# Properties predicted by machine learning for known or invented materials (not calculations)

Compound  Symmetry  Method  Maximum energy harvesting figure of merit [GPa]
In12MnO20  I23  ML-r²SCAN+U and HSE06  1.63
ScGa3(BO3)4  R32  ML-DFT (r2SCAN)  15.53
Ca₃GeO₅  P6₃mc, hexagonal  ML-DFT (r2SCAN)  4.11
CoCuH₂₀N₂₄  I4̄2m, tetragonal  ML-r²SCAN+rVV10 and r²SCAN  0.76
AcH₇K₆Se₄  Cmc2₁, orthorhombic  ML-r²SCAN and HSE06  0.40
CrZrTaO₆ (chromium zirconium tantalum oxide)  P4₂nm, tetragonal  ML-r²SCAN+U and HSE06  0.82
MoNa₂O₆Te  P2₁3, cubic  ML-DFT (r2SCAN)  1.55
Ag4TiTe4  I-42m  ML-r²SCAN+rVV10 and r²SCAN  0.95
SrCaZr₂O₆ (strontium calcium zirconium oxide)  Pmc2₁, orthorhombic  ML-DFT (r2SCAN)  1.09
MgCdO₂ (magnesium cadmium oxide)  I4̄2d, tetragonal  ML-r²SCAN+U and HSE06  12.70
VLaMnTiO6  P1  ML-r²SCAN+U and HSE06  2.20
CuBe₂GaSe₄ (copper beryllium gallium selenide)  I4̄2m, tetragonal  ML-DFT (r2SCAN)  0.32